To the reader: each result here is what a machine-learned model estimates the named functional would give, not a calculation or measurement. Some random noise has been added.

For a vacancy with two C and two Be on neighbouring lattice sites in germanium, the ML-estimated HSE06 total binding energy (energy released on assembling the neutral cluster from isolated neutral defects) is about 1.3 eV.
In ML-estimated HSE06, the binding energy associated with an interstitial Hf atom and substitutional In on the Ge site in adjacent positions in the Ge lattice (remark: all defects neutral) is 1.3 eV.
For the 1NN complex of one Hf atom in an interstitial position with one Ag atom in an interstitial position in SiGe, the pair stabilization energy (energy saved by combining two neutral defects into a neutral complex) at the ML-estimated HSE06 level of theory is 0.90 eV.
According to ML-estimated HSE06, the pairwise binding energy for the nearest-neighbour pair of one C atom in place of a host Ge atom and one Ru atom in place of a host Si atom in SiGe, ordered as zinc blende (the real alloy is random) (remark: all defects neutral) equals 0.6 eV.
The ML-estimated HSE06 result for the overall binding energy of a complex of one vacancy and three Bi and one P on adjoining lattice sites in silicon (remark: all defects neutral) is 7.4 eV.
The ML-estimated HSE06 value of the pairwise binding energy for Hf at an interstitial site adjacent to the P_Si substitutional defect in SiGe (remark: all defects neutral) is 0.2 eV.
We report the ML-estimated HSE06 incremental interstitial binding energy for the complex formed when the Cr_i defect joins a vacancy whose nearest neighbours include four Ga in germanium (remark: all defects neutral) as 2.32 eV.
System: the dopant-decorated vacancy Sn3SeV in Si (remark: all defects neutral); functional: ML-estimated HSE06; total vacancy-dopant binding energy: about 5.4 eV.
The neutral complex binding energy that ML-estimated HSE06 assigns to germanium containing S substituting for Ge and substitutional Fe on the Ge site as nearest neighbours is 2.1 eV.
ML-estimated HSE06 puts the full dissociation energy (cost of separating the cluster into a vacancy and individual dopants, all neutral) for a monovacancy with three As and one Sb substituted in its first shell in Si (Fd-3m) at about 6.7 eV.
Note on substitutional Cr with the Na_Ge substitutional defect as its nearest neighbour in germanium (remark: all defects neutral): pair binding energy with ML-estimated HSE06 is about 1.61 eV.
The table lists the ML-estimated HSE06 pair binding energy (energy of the isolated neutral defects minus that of the neutral pair) for one C atom in place of a host Si atom directly beside a single N atom replacing Si in silicon as 0.7 eV.
The ML-estimated HSE06 prediction for the neutral-state binding energy of Ta at an interstitial site directly beside substitutional Mo in germanium is 2.50 eV.
At the ML-estimated HSE06 level, the total complex binding energy (summed formation energies of the neutral constituents minus that of the neutral cluster) for the vacancy-centred SbTe3V cluster in silicon is 10.2 eV.
Method: ML-estimated HSE06; property: pairwise binding energy; structure: Na at a site normally held by Ge adjacent to a single Sn atom replacing Ge in SiGe (remark: all defects neutral); value: -0.01 eV.
